These calculated values have been blurred a little, so none is exact.

The approximate r²SCAN value of the metastable transition level above valence band (+3/+2) for C_N-Be_Al in AlN (aluminum nitride) is about 0.2 eV.
The approximate HSE binding energy (positive if they attract) (between neutral defects) for B_Si-Al_Si in alpha-quartz silica (P3221, trigonal) (remark: the host may rearrange around Al_Si–B_Si(0)) is about 1.1 eV.
Our approximate r²SCAN estimate of the segregation energy (from the interior of GaAs) for In_Al or In_Ga at the Al0.25Ga0.75As/GaAs(001) interface (at a coverage of 0.78 × 10¹⁴ atoms cm⁻²) is about 0.0 eV.
We consider migration of the F interstitial in rutile germanium dioxide (q = -1), for which the approximate r²SCAN migration barrier (along [0 0 1]) is about 0.2 eV.
The segregation energy per defect for the O-doped Cu Σ11(113) GB (tight substitutional site, 2× cell), according to approximate r²SCAN, is about -0.43 eV.
For a system consisting of Yb in contact with 3C-SiC (100) (remark: this method failed its lab check), the approximate r2SCAN with HSE06 band edges electron barrier is about -0.10 eV.
